Provenance: each value below was estimated by a machine-learned model emulating the named method, and none was calculated or measured. Some random noise has been added.

The binding energy (positive if they attract) (between neutral defects) obtained with ML-estimated hybrid DFT (HSE06) for a defect pair of a H-on-As substitution and a Mo interstitial defect (H_{As}–Mo_{i}) in CuAu-I ordered In0.5Ga0.5As (an ordered alloy) is 1.62 eV.
Method: ML-estimated hybrid DFT (HSE06); property: binding energy E_b for neutral defects (positive if bound); structure: the (La_Zn + V_Zn) complex in Ga1 In1 O4 Zn1 (P2/m, monoclinic, chemically ordered alloy); value: 3.7 eV.
Evaluating the pair binding energy (neutral pair from neutral constituents, positive = bound) for the (Si_P–Zn_i) defect complex in zincblende InP with ML-estimated hybrid DFT (HSE06) gives about 1.3 eV.
ML-estimated hybrid DFT (HSE06) predicts the pair binding energy (neutral pair from neutral constituents, energy cost of separating the pair) for the Cd_Si-B_Si complex in β-Si₃N₄ (P6₃/m, No. 176) to be about 0.8 eV.
Entry for a Cr$_{\mathrm{i}}$-Bi$_{\mathrm{As}}$ pair in cubic boron arsenide (F$\bar{4}$3m): ML-estimated hybrid DFT (HSE06) association energy (neutral pair from neutral constituents, positive if bound) = 0.2 eV.
Going by ML-estimated hybrid DFT (HSE06), the complex binding energy for neutral pair from neutral constituents (energy cost of separating the pair) for Be on Al's site next to Ti on Al's site in zinc-blende AlAs (F-43m) should be 2.0 eV.
Estimated pairing energy for neutral pair from neutral constituents (positive if bound) for Y_La–Nbᵢ in rhombohedral AlLaO₃ (ML-estimated hybrid DFT (HSE06)): 2.16 eV.
